formula; theory; remark; ideal work of separation [J/m²]
R3̄m RbTbS₂(101̄4)/Fm3̄m SnS(111) interface; ML-r²SCAN+rVV10; this method failed a lab check; 0.50
P-3m1 Hf2N2S(0001) on Fm-3m InTe(100); ML-r²SCAN+rVV10; this method failed a lab check; 0.55
P63/mmc Mg(0001) on Pa-3 MgTe2(110); ML-r²SCAN+rVV10; this method failed a lab check; 1.10
F4̄3m ZnS(100)/P6₃/m Si₃N₄(0001) interface, coincidence cell 2; ML-r²SCAN+rVV10; this method failed a lab check; 2.12
I4/mmm K2MgH4(001) on P63/mmc Ru(0001); ML-r²SCAN+rVV10; this method failed a lab check; 1.22
P63/mmc K3As(0001) on F-43m BAs(110); ML-r²SCAN+rVV10; this method failed a lab check; 0.51
Pm-3m KMgF3(110) on Fm-3m KF(100); ML-r²SCAN+rVV10; this method failed a lab check; 0.35
P2₁/c LaVO₄(010)/P4/nmm ZrS(001) interface, coincidence cell 2; ML-r²SCAN+rVV10; this method failed a lab check; 0.82
Cm B₄C(010)/R3̄ BaSnF₆(112̄0) interface; ML-r²SCAN+rVV10; this method failed a lab check; 1.59
Fd3̄m C(100)/P3̄m1 CaMg₂As₂(0001) interface; ML-r²SCAN+rVV10; this method failed a lab check; 1.71
Fm-3m Li2Se(110) on P-4m2 AlInP2(112) [zincblende (110)], fit 2; ML-r²SCAN+rVV10; this method failed a lab check; 1.26
P2₁/c Ba₃As₁₄(011)/C2/m CuAl(112̄) interface; ML-r²SCAN+rVV10; this method failed a lab check; 1.10
P6₃/mmc TaS₂(0001)/I4/mmm NbGa₃(101) interface; ML-r²SCAN+rVV10; this method failed a lab check; 1.50
R3̄m CdCN₂(011̄2)/Fd3̄m Si(111) interface, coincidence cell 3; ML-r²SCAN+rVV10; this method failed a lab check; 1.70
Fm3̄m Li₂O(111)/P3̄m1 CaMg₂As₂(0001) interface; ML-r²SCAN+rVV10; this method failed a lab check; 0.76
P63/mmc La(0001) on P63/mmc BaAgSb(0001); ML-r²SCAN+rVV10; this method failed a lab check; 0.75
Fm3̄m Pt(111)/R3̄m NiCl₂(0001) interface; ML-r²SCAN+rVV10; this method failed a lab check; 0.44
F4̄3m GaAs(111)A/P3̄m1 Ba₅Nb₄O₁₅(0001) interface; ML-r²SCAN+rVV10; this method failed a lab check; 0.72
Pm3̄m SrTiO₃(100)/F4̄3m ZnS(110) interface; ML-r²SCAN+rVV10; this method failed a lab check; 0.68
Im3̄m Mo(100)/P6₃/mmc MoTe₂(0001) interface; ML-r²SCAN+rVV10; this method failed a lab check; 1.67
Fm3̄m BaSe(100)/Fm3̄m TiN(100) interface, coincidence cell 2; ML-r²SCAN+rVV10; this method failed a lab check; 0.58
C2/c PrNbO₄(221̄)/Fm3̄m Al(111) interface; ML-r²SCAN+rVV10; this method failed a lab check; 1.33
Pm3̄m ZrRu(100)/I4₁/amd YPO₄(100) interface; ML-r²SCAN+rVV10; this method failed a lab check; 1.32
Imma SiB₃(110)/I4̄ ZnIn₂Se₄(100) interface; ML-r²SCAN+rVV10; this method failed a lab check; 1.42
I4₁/a CaWO₄(001)/R3̄m NaRhO₂(101̄4) interface; ML-r²SCAN+rVV10; this method failed a lab check; 1.10
I4/mcm Fe2B(001) on I4/m Ta4N5(001); ML-r²SCAN+rVV10; this method failed a lab check; 3.30
P4̄m2 InGaAs₂(100) [zincblende (110)]/P3̄m1 Ag₂BaS₂(0001) interface; ML-r²SCAN+rVV10; this method failed a lab check; 0.70
Fm3̄m CaS(100)/P4/nmm BiOCl(001) interface; ML-r²SCAN+rVV10; this method failed a lab check; 0.35
Pm3̄m RuAl(110)/Pm3̄m KMgF₃(100) interface; ML-r²SCAN+rVV10; this method failed a lab check; 0.60
P4₂/mnm GeO₂(100)/P2/c ScNbO₄(010) interface; ML-r²SCAN+rVV10; this method failed a lab check; 0.83
P6₃/mmc BN(0001)/Cmcm ZrSi₂(021) interface; ML-r²SCAN+rVV10; this method failed a lab check; 0.32
Fm-3m Cu(100) on P21/m In6S7(001); ML-r²SCAN+rVV10; this method failed a lab check; 1.36